These calculated values have been blurred a little, so none is exact

- monoclinic HfO2 [P21/c], N_O-V_O complex: approximate HSE06 (remark: the host may rearrange around N_O–v_O(+5)) E_C − ε(+5/+4) 5.4 eV
- 4H-SiC [P63mc], Sc on Si's site next to a vacancy of Si: approximate HSE06 (remark: Sc_Si–v_Si(-3) can rearrange into a lower defect; Sc_Si–v_Si(-4) may not be converged; Sc_Si–v_Si can rearrange into a lower defect) distance of the -3/-4 level below the conduction band 0.5 eV
- MgO [Fm-3m], F substituting for O directly beside substitutional Sc on the Mg site: approximate HSE06 +1/0 thermodynamic level below the CBM 0.01 eV
- wurtzite GaN, nearest-neighbor pair of substitutional carbon on the nitrogen sublattice and an arsenic atom occupying a nitrogen site: approximate HSE06 ε(+1/0) measured down from the conduction band edge 2.34 eV
- bixbyite Sc2O3, single N atom replacing O as a nearest neighbour of a vacant Sc site: approximate HSE06 transition level below conduction band (+2/+1) 3.57 eV